# Surrogate-model predictions for materials that may not exist

With ML-r²SCAN, we obtain for Ni2B on InAlAs2(001) a γ_int of 1.31 J m-2.
With ML-r2SCAN+rVV10 with HSE06 band edges, we obtain for the ZnTiO3(0001)–AgMg(110) interface an electron barrier height of 0.90 eV.
With ML-r²SCAN, we obtain for La solute in Ni at 550 K a segregation free energy at grain boundaries (ΔF_seg) of -2.20 eV.
With ML-r²SCAN, we obtain for hexagonal Sc2NbNi9 (#194) a rigidity modulus of 86 GPa.
Calculations on La4ZrSnO10 (Pnma) (at 300 K) with ML-r²SCAN yield a monoisotopic lattice thermal conductivity of 2.83 W/m-K.
With ML-r²SCAN, we obtain for orthorhombic La4Hf3Sc2Ge9Pd9 (#38) a rigidity modulus of 55 GPa.
Calculations on the YAlO3(001)–Al(001) interface with ML-r2SCAN+rVV10 (remark: this method failed a lab check) yield a reversible work per unit area to separate the interface into two free surfaces of 1.37 J m-2.
Calculations on triclinic RbKAuBi (#2) with ML-r2SCAN+rVV10 yield a heat of formation of -0.47 eV/atom.
Calculations on α-Al(111) on cubic KCl(100) with ML-r2SCAN+rVV10 (remark: this method failed a lab check) yield a work per unit area to separate the interface into two free surfaces of 0.25 J m-2.
Calculations on a gallium atom occupying a zinc lattice site in monoclinic ZnSiAsP (#9) (in the growth that favours it most) with ML-r2SCAN with HSE06 band edges (remark: further charges may be stable) yield a formation energy (E_F = E_g/2) of 0.35 eV.
With ML-r2SCAN+rVV10, we obtain for triclinic Au3Al(TaO2)4(TaO3)16(110) (#2) an ionisation energy of 7.26 eV.
With ML-HSE06, we obtain for triclinic Ba5ScBiTe2S11 (#1) an electronic contribution to the dielectric constant of 6.46.